Surrogate-model predictions

crystal & space group & system & functional & remark & result \\
\hline
litharge-type SnO & - & interstitial Mn atom in the 0 charge state & surrogate r2SCAN & - & activation energy for migration 0.67 eV \\
zinc-blende GaAs & - & Co_i with charge 0 & ML-estimated HSE06 & - & migration barrier 0.33 eV \\
silicon & - & O on Si's site next to Ru on Si's site & estimated HSE06 & - & binding energy of the pair in charge state +1 1.97 eV \\
monoclinic HfO2 & - & substitutional Nb on the Hf site immediately neighbouring substitutional Re on the Hf site & estimated HSE06 & shallow levels aren't counted & E(-2/-3) − E_VBM 5.32 eV \\
cubic Y2O3 & - & Ca on Y's site next to Zn on Y's site & ML-estimated HSE06 & shallow levels aren't counted & depth of the 0/-1 level below the CBM 4.37 eV \\
4H-SiC & - & Si-site Sc with an adjacent Si vacancy in charge state +3 & surrogate r2SCAN & - & migration barrier 4.13 eV \\
crystalline InGaZnO4, with Ga and Zn ordered in rows & - & V_Ga-Co_i complex & ML-estimated HSE06 & - & charge-neutral pair binding energy 5.85 eV \\
molybdenite (MoS2) & P63/mmc & one Ga atom in place of a host Mo atom with one Na atom in an interstitial position as its nearest neighbour & ML-estimated HSE06 & - & binding energy (positive if they attract) (Ga_Mo(-3) + Na_i(+1) → Ga_Mo–Na_i(-2)) 1.33 eV \\
wurtzite GaN & - & potassium in place of one gallium atom next to a Re_Ga substitution & ML-predicted HSE06 & - & binding energy (positive if they attract) (K_Ga(-1) + Re_Ga(+2) → K_Ga–Re_Ga(+1)) 2.15 eV \\
α-quartz SiO2 & - & C on O's site next to Sc on Si's site & ML-estimated HSE06 & - & binding energy (positive if they attract) (C_O(-2) + Sc_Si(-1) → C_O–Sc_Si(-3)) -1.32 eV \\
wurtzite ZnO & P63mc & Al on Zn's site next to interstitial vanadium (V, which isn't a vacancy) & estimated HSE06 & - & Eb for (Al_Zn–vanadium_i)[2+] formed from Al_Zn[1+] + vanadium_i[1+] (positive means attraction) -0.67 eV \\
In2O3 & Ia-3 & +1 state of diffusing I interstitials, bixbyite & ML-r2SCAN & - & migration energy 1.16 eV \\